Compound, Theory, Remark, Work of interfacial separation per unit area [J/m2]
Au(111) coating on Nb2O5(111) (B-type pentoxide structure), ML-r2SCAN+rVV10, this method failed a lab check, 0.55
Cu3Au(111) on BeO(11−20) (wurtzite structure), ML-r2SCAN+rVV10, this method failed a lab check, 0.61
Ag(001) coating on B-terminated TaB2(0001) (aluminium diboride structure), ML-r2SCAN+rVV10, this method failed a lab check, 2.22
V(110) coating on AlN(11−20) (wurtzite structure), ML-r2SCAN+rVV10, this method failed a lab check, 2.96